* Y3Zn2Ga (space group Cmmm, No. 65): ML-r2SCAN heat of formation -0.49 eV atom⁻¹
* amorphous Ta0.38Sn0.27Zn0.23In0.12O1.9: ML-r²SCAN+rVV10 (remark: a learned potential made the glass) E 107 GPa
* BaCuF4 (space group P6_3, No. 173): ML-r²SCAN+U and HSE06 static dielectric constant ε_0 8.8
* MgBeSiS4 (space group I-4, No. 82): ML-GW (G₀W₀@HSE06) estimated VBM–CBM gap 5.26 eV
* GaSb(110)–La2Ni3 interface: ML-r2SCAN interfacial energy -1.42 J m-2
* Cs2K6Rb3Ag15Po4Bi10 (space group R-3m): ML-HSE06 estimated VBM–CBM gap 0.76 eV
* Sc2Ir2Ga (space group Immm, No. 71): ML-r2SCAN bare plasma frequency ω_pl 4.06 eV
* HgTl2Te4 homobilayer: ML-r²SCAN+rVV10 (remark: this method failed a lab check) W_sep 0.354 J m-2